a-Al0.66Mg0.28Si0.06O1.39 was studied in ML-HSE06 hybrid DFT (remark: a learned potential made the glass), where its estimated electronic band gap taking tail states into account equals 4.99 eV.
amorphous Ti41Si33Al21Ta5 oxide was studied in ML-HSE06 hybrid DFT (remark: a learned potential made the glass), where its estimated electronic band gap taking tail states into account equals 4.31 eV.
Within ML-HSE06 hybrid DFT, amorphous Si63Al18Mg19 oxide (remark: a learned potential made the glass) is found to have an estimated electronic band gap taking tail states into account of 5.62 eV.
amorphous silicon aluminum oxynitride (Al/(Si+Al) = 0.13, N/(N+O) = 0.35) was studied in ML-r2SCAN meta-GGA (remark: a learned potential made the glass), where its estimated electronic band gap taking tail states into account equals 3.81 eV.